1. In0.1875Ga0.8125N/Al0.6875Ga0.3125N on GaN(10−10): ML-HSE06 with spin–orbit coupling (remark: this method failed a lab check) valence-band edge of the first layer above that of the second layer 0.6 eV
2. In0.25Ga0.75As0.0625Sb0.9375–Al0.875Ga0.125As0.4375Sb0.5625 heterointerface on GaSb(001): ML-HSE06 with spin–orbit coupling (remark: this method failed a lab check) valence-band edge of the first layer above that of the second layer 0.6 eV
3. Ge1−xSnx (x = 0.0625)–ZnSe1−xTex (x = 0.0625) heterointerface on GaAs0.875P0.125(001): ML-HSE06 with spin–orbit coupling (remark: this method failed a lab check) valence-band edge of the first layer above that of the second layer 1.5 eV
4. AlAs1−xPx (x = 0.5625)–GaAs heterointerface on AlAs0.8125P0.1875(001): ML-HSE06 with spin–orbit coupling (remark: this method failed a lab check) valence-band edge of the first layer above that of the second layer -0.8 eV
5. AlP–InAs1−xPx (x = 0.8125) heterointerface on InAs0.1875P0.8125(001): ML-HSE06 with spin–orbit coupling (remark: this method failed a lab check) valence-band edge of the first layer above that of the second layer -0.2 eV
6. In0.875Al0.125As0.25P0.75/InP on In0.625Ga0.375As(001): ML-HSE06 with spin–orbit coupling (remark: this method failed a lab check) valence-band edge of the first layer above that of the second layer 0.1 eV
7. In0.75Ga0.25As0.4375P0.5625–Al0.3125Ga0.6875P0.125Sb0.875 heterointerface on InP(001): ML-HSE06 with spin–orbit coupling (remark: this method failed a lab check) valence-band edge of the first layer above that of the second layer -0.8 eV
8. GaAs–In0.625Al0.25Ga0.125P heterointerface on GaAs(001): ML-HSE06 with spin–orbit coupling (remark: this method failed a lab check) valence-band edge of the first layer above that of the second layer 0.6 eV